KCuSe2 (Pnnm) by ML-r2SCAN shifted to the HSE06 gap → 589 nm birefringence 1.7
La2(CN2)3(110) slab (C2/m), from the bulk band edges by ML-r²SCAN → electron affinity (EA) 2.7 eV